Machine-learning estimates, not calculations

We ran ML-predicted r2SCAN+rVV10 on rhombohedral RbNdSe2(0001) covered by hexagonal Nb3Te4(10-10) (remark: this method failed a lab check: work of separation) and found that its work of separation (WoS) is 0.34 J m-2.
We ran ML-predicted r2SCAN+rVV10 on chalcopyrite silver aluminum telluride (110) covered by C11b TaNi2(112) (remark: this method failed a lab check: work of separation) and found that its work of separation (WoS) is 2.3 J m-2.
We ran ML-predicted r2SCAN+rVV10 on α-B6O(01-12) covered by cubic zirconium dodecaboride (100) (remark: this method failed a lab check: work of separation) and found that its work of separation (WoS) is 4.23 J m-2.
When β-Mn-type Mo3Al2C(100) covered by cubic iridium(100) is calculated with ML-predicted r2SCAN+rVV10, the work of separation (WoS) is 5.28 J m-2.
When silica(001) (P4_12_12) covered by hexagonal cobalt(0001) is calculated with ML-predicted r2SCAN+rVV10 (remark: this method failed a lab check: work of separation), the work of separation (WoS) is 1.97 J m-2.
We ran ML-predicted r2SCAN+rVV10 on rhombohedral Ca2AsI(10-14) covered by tetragonal MnGa(001) (remark: this method failed a lab check: work of separation) and found that its work of separation (WoS) is 1.2 J m-2.
When ζ-Fe2N-type divanadium carbide (110) covered by tetragonal niobium arsenide (001) is calculated with ML-predicted r2SCAN+rVV10, the work of separation (WoS) is 4.72 J m-2.
We ran ML-predicted r2SCAN+rVV10 on Imma Ca3GeO(110) on P-3m1 AgScSe2(0001) and found that its work of separation (WoS) is 2.05 J m-2.